Output of a DFT surrogate for real and hypothetical materials.

Compound & Theory & Remark & Result \\
\hline
amorphous Sb25As22Se31Te22 & ML-r²SCAN+D3 & a learned potential made the glass & formation energy per atom 0.0 eV per atom \\
orthorhombic InGaN$_{2}$(010) [wurtzite (10-10)] with a cubic SnF$_{3}$(100) overlayer & ML-r²SCAN+rVV10 & this method failed a lab check & interfacial work of separation 1.1 J m⁻² \\